# Learned estimates of DFT results

formula & theory & Ec − EF at the interface [eV] \\
\hline
silver(111) coating on ceria(111) & ML-r²SCAN+rVV10 with HSE06 band edges & 0.84 \\
scandium trialuminide (111) coating on hafnium germanate (112) & ML-r²SCAN+rVV10 with HSE06 band edges & 2.14 \\
CuZn(110) coating on sodium fluoride (001) & ML-r²SCAN+rVV10 with HSE06 band edges & 4.11 \\
palladium(001) coating on magnesium silicon nitride (100) & ML-r²SCAN+rVV10 with HSE06 band edges & 3.65 \\
Ti(0001) on ZrSiO4(100) (zircon structure) & ML-r²SCAN+rVV10 with HSE06 band edges & 1.63 \\
vanadium(110) coating on lithium phosphate (110) & ML-r²SCAN+rVV10 with HSE06 band edges & 3.49 \\
Re(0001) on Mg-ended KMgF3(001) (cubic perovskite structure) & ML-r²SCAN+rVV10 with HSE06 band edges & 4.68 \\
sodium(110) coating on magnesium titanate (10−14) & ML-r²SCAN+rVV10 with HSE06 band edges & 0.51 \\
gold(111) coating on tin dioxide (110) & ML-r²SCAN+rVV10 with HSE06 band edges & -0.04 \\
nickel monoaluminide (110) coating on sodium tantalate (001) & ML-r²SCAN+rVV10 with HSE06 band edges & 0.09 \\
cobalt aluminide (110) coating on aluminum phosphate (10−12) & ML-r²SCAN+rVV10 with HSE06 band edges & 2.89 \\
NiAl(110) on SnO2(100) (rutile structure) & ML-r²SCAN+rVV10 with HSE06 band edges & -0.47 \\
lead(111) coating on magnesium gallate (001) & ML-r²SCAN+rVV10 with HSE06 band edges & 1.31 \\
silver(001) coating on lithium carbonate (001) & ML-r²SCAN+rVV10 with HSE06 band edges & 3.55 \\
Au(111) on Ta3N5(110) (pseudobrookite structure) & ML-r²SCAN+rVV10 with HSE06 band edges & 0.63 \\
silver(001) coating on barium tungstate (001) & ML-r²SCAN+rVV10 with HSE06 band edges & 1.94 \\
copper(111) coating on barium oxide (110) & ML-r²SCAN+rVV10 with HSE06 band edges & 0.96 \\
Tl(0001) on Hf-ended SrHfO3(010) (orthorhombic perovskite structure) & ML-r²SCAN+rVV10 with HSE06 band edges & 2.24 \\
tantalum(110) coating on sodium fluoride (110) & ML-r²SCAN+rVV10 with HSE06 band edges & 1.91 \\
zirconium(0001) coating on YLF(101) & ML-r²SCAN+rVV10 with HSE06 band edges & 3.09 \\
copper(001) coating on lithium tantalate (10−10) & ML-r²SCAN+rVV10 with HSE06 band edges & 1.31 \\
osmium(0001) coating on lanthanum oxybromide (001) & ML-r²SCAN+rVV10 with HSE06 band edges & 1.73 \\
titanium nitride (001) coating on calcium zirconate (001) & ML-r²SCAN+rVV10 with HSE06 band edges & 1.17 \\
lead(111) coating on tantalum(V) nitride (011) & ML-r²SCAN+rVV10 with HSE06 band edges & 0.00 \\
silver(001) coating on lithium fluoride (110) & ML-r²SCAN+rVV10 with HSE06 band edges & 5.96 \\
palladium(001) coating on vanadium pentoxide (001) & ML-r²SCAN+rVV10 with HSE06 band edges & 0.54 \\
copper(111) coating on barium sulfate (001) & ML-r²SCAN+rVV10 with HSE06 band edges & 4.18 \\
Tl(0001) on SnO2(110) (rutile structure) & ML-r²SCAN+rVV10 with HSE06 band edges & -0.47 \\
aluminum(001) coating on yttrium fluoride (010) & ML-r²SCAN+rVV10 with HSE06 band edges & 3.25 \\
cobalt(0001) coating on 4H-type silicon carbide (11−20) & ML-r²SCAN+rVV10 with HSE06 band edges & 1.49 \\
cobalt(0001) coating on calcium molybdate (001) & ML-r²SCAN+rVV10 with HSE06 band edges & 0.72 \\
bismuth(0001) coating on β-silicon nitride-type silicon nitride (0001) & ML-r²SCAN+rVV10 with HSE06 band edges & 3.78 \\